Provenance: each value below was estimated by a machine-learned model emulating the named method, and none was calculated or measured. Some random noise has been added.

Applied to rock-salt MgO containing the Sb_O substitutional defect and the Mg monovacancy as nearest neighbours, ML-predicted HSE06 gives the binding energy (neutral pair relative to its separate neutral parts, positive if bound) as 3.3 eV.
For a system consisting of a single Nb atom replacing Zr and one Fe atom in an interstitial position side by side in monoclinic ZrO2, the ML-predicted HSE06 neutral-pair binding energy (positive when the pair is more stable than its separate neutral parts) is 0.9 eV.
Checked the ML-predicted HSE06 neutral-pair binding energy for a defect pair in litharge-type SnO with an extra Ta atom between lattice sites next to the Y-on-Sn substitution and got 0.36 eV.
For a system consisting of the nearest-neighbour configuration of Sr on the Be sublattice and C at a site normally held by O in wurtzite BeO, the ML-predicted HSE06 defect-pair binding energy (all species neutral, positive for attraction) is about 1.7 eV.
Note on the F_i defect as a nearest neighbour of interstitial Na in Al2O3 (R-3c): binding energy (separated minus paired, all defects neutral) with ML-predicted HSE06 is 5.3 eV.
